# ML estimates for real and hypothetical materials

With ML-r²SCAN, we obtain for glassy Si21.4Sc19O36.4N23.3 (remark: a learned potential made the glass) an estimated electronic gap counting tail states of 3.08 eV.
Calculations on glassy Ga24.7Ta9.5Ti3.8O49.7N12.4 with ML-HSE06 (remark: a learned potential made the glass) yield an estimated electronic gap counting tail states of 3.63 eV.
Calculations on glassy Al18.5Si11.4Ta4.6Ti1.1O64.3 with ML-HSE06 (remark: a learned potential made the glass) yield an estimated electronic gap counting tail states of 4.83 eV.
Calculations on glassy Si31.8Al2.1Sr1.8O55.2N9 with ML-r²SCAN (remark: a learned potential made the glass) yield an estimated electronic gap counting tail states of 3.95 eV.
Calculations on glassy La22.6Si17.8O39.9N19.7 with ML-HSE06 (remark: a learned potential made the glass) yield an estimated electronic gap counting tail states of 4.00 eV.
With ML-HSE06, we obtain for glassy Si30.3Sr4.5O65.2 (remark: a learned potential made the glass) an estimated electronic gap counting tail states of 5.52 eV.
With ML-r²SCAN+D3, we obtain for glassy germanium-silicon-tellurium-selenium (25 at.% Ge, 27 at.% Si, 16 at.% Te and 32 at.% Se) (remark: a learned potential made the glass) an estimated band gap (tail states excluded) of 1.42 eV.
Calculations on glassy germanium-antimony-tellurium-sulfur (33 at.% Ge, 15 at.% Sb, 31 at.% Te and 21 at.% S) with ML-r²SCAN+D3 (remark: a learned potential made the glass) yield an estimated band gap (tail states excluded) of 1.16 eV.
Calculations on amorphous Al62Si29Ti9 oxide with ML-HSE06 (remark: a learned potential made the glass) yield an estimated electronic gap counting tail states of 4.53 eV.
Calculations on glassy Mg32.4Si10.2Al1.8O55.6 with ML-r²SCAN (remark: a learned potential made the glass) yield an estimated electronic gap counting tail states of 3.84 eV.
Calculations on glassy gallium-sulfur (15 at.% Ga and 85 at.% S) with ML-r²SCAN+D3 (remark: a learned potential made the glass) yield an estimated band gap (tail states excluded) of 1.74 eV.
With ML-r²SCAN+D3, we obtain for amorphous Ge47Ga12Al17Te24 (remark: a learned potential made the glass) an estimated band gap (tail states excluded) of 1.45 eV.